Estimates from a network trained on simulations for known or invented materials (not calculations):

According to ML-DFT (r2SCAN), K6OCl4 in No. 10 has a formation enthalpy of -1.94 eV/atom.

At the ML-DFT (r2SCAN) level, LaRuIrP2 in P-6 shows a formation enthalpy of -1.09 eV/atom.

According to ML-r2SCANh, PuCu2Na2S4 in No. 12 has a formation enthalpy of -1.28 eV/atom.

According to ML-DFT (r2SCAN), K3Mg10Sc3ZnS17 in P21/c has a formation enthalpy of -1.74 eV/atom.

According to ML-r2SCAN+D4, V5S9 in No. 8 has a formation enthalpy of -1.11 eV/atom.

According to ML-DFT (r2SCAN), Yb3Y4Zr2Si8Ge4Au9 in No. 156 has a formation enthalpy of -0.74 eV/atom.

At the ML-DFT (r2SCAN) level, Gd4RbH3Te8 in No. 187 shows a formation enthalpy of -1.18 eV/atom.

According to ML-DFT (r2SCAN), RuCu2O6 in No. 150 has a formation enthalpy of -0.68 eV/atom.

At the ML-r2SCAN+rVV10 level, RhAlZr2MgSr2 in No. 69 shows a formation enthalpy of -0.25 eV/atom.

At the ML-DFT (r2SCAN) level, ZrTiLaN3 in No. 11 shows a formation enthalpy of -1.75 eV/atom.

According to ML-DFT (r2SCAN), NbCuSrP in No. 129 has a formation enthalpy of -0.64 eV/atom.

According to ML-r2SCAN+rVV10, TaAcNa2S7 in No. 31 has a formation enthalpy of -1.34 eV/atom.

According to ML-DFT (r2SCAN), Cs2SnI2Cl4 in I4/mmm has a formation enthalpy of -1.55 eV/atom.

According to ML-DFT (r2SCAN), Li6Ag6Te4H9Pd9Au4 in No. 2 has a formation enthalpy of -0.30 eV/atom.

At the ML-r2SCAN+rVV10 level, Ag3SeF2 in No. 71 shows a formation enthalpy of -0.81 eV/atom.

At the ML-r2SCAN+rVV10 level, PtGeCu4 in No. 12 shows a formation enthalpy of -0.08 eV/atom.